| formula | space group | functional | result |
|---|---|---|---|
| C₁₂H₁₅Br₃ | P1̄ | ML-HSE06 hybrid DFT | predicted electronic band gap 4.80 eV |
| XeIF₇(001) (I4/m) on a ScPO₄(110) (I4₁/amd) substrate | - | ML-r2SCAN+rVV10 with HSE06 band edges | valence-band offset (XeIF₇ minus ScPO₄) -1.61 eV |